Estimates for ideal, clean interfaces

Formula & Method & Remark & Result \\
\hline
copper germanide (100) on top of osmium(10-11) & surrogate r2SCAN+rVV10 & - & interface separation energy 4.2 J/m2 \\
silicon ditelluride (0001) on top of protactinium(110) & surrogate r2SCAN+rVV10 & - & interface separation energy 2.4 J/m2 \\
RbTmS$_{2}$(10-14) on top of beryllium telluride (110) & surrogate r2SCAN+rVV10 & - & interface separation energy 0.5 J/m2 \\
BaNb$_{4}$O$_{6}$(001) on top of CaAg(001) & surrogate r2SCAN+rVV10 & - & interface separation energy 1.6 J/m2 \\
scandium(0001)/beryllium aluminate (101) (olivine structure) interface & surrogate r2SCAN+rVV10 & this method failed a lab check: a work of adhesion's change between two substrates & work of interfacial separation per unit area 2.3 J/m2 \\
Fm-3m YH2(110) on Immm Rb2PtS2(013) & surrogate r2SCAN+rVV10 & this method failed a lab check: work of separation & interface separation energy 1 J/m2 \\
cobalt monosilicide (110) on top of Sb$_{2}$Te(0001) & surrogate r2SCAN+rVV10 & - & interface separation energy 0.8 J/m2 \\
tantalum diboride (0001) on top of lanthanum oxytelluride (103) & surrogate r2SCAN+rVV10 & this method failed a lab check: work of separation & interface separation energy 1.7 J/m2 \\